# Properties predicted by machine learning (not calculations)

[ML-r²SCAN+rVV10] interface between Sb(0001) and Li3PO4(010) (remark: this method failed a lab check): work of separation W_sep = 0.24 J/m2
[ML-r²SCAN+rVV10] interface between CuAu(101) and CaO(001) (remark: this method failed a lab check): work of separation W_sep = 0.86 J/m2
[ML-r²SCAN+rVV10] Cu3Au(111) on ZnAl2O4(001) (spinel structure) (remark: this method failed a lab check): work of separation W_sep = 0.84 J/m2
[ML-r²SCAN+rVV10] Mo(110) on MgGa2O4(001) (spinel structure) (remark: this method failed a lab check): work of separation W_sep = 1.35 J/m2